Machine-learning estimates, not calculations

| crystal | symmetry | case | functional | result |
|---|---|---|---|---|
| zinc-blende SiC | - | palladium-oxygen pair (Pd_C–O_C) | ML-estimated hybrid DFT (HSE06) | binding energy (positive if they attract) (between neutral defects) 2.88 eV |
| Al2O3 | R-3c | interstitial antimony diffusion, corundum, neutral | ML-estimated DFT (r2SCAN) | migration barrier 1.49 eV |
| monoclinic HfO2 | - | copper-hafnium pair (Cu_i–Hf_O) | ML-hybrid DFT (HSE06) | binding energy (positive if they attract) (Hf_O(-1) + Cu_i(-1) → Hf_O–Cu_i(-2)) 1.45 eV |
| ZrO2 | P2_1/c | interstitial cobalt diffusion, monoclinic, +1 charge state | ML-predicted DFT (r2SCAN) | migration barrier 2.65 eV |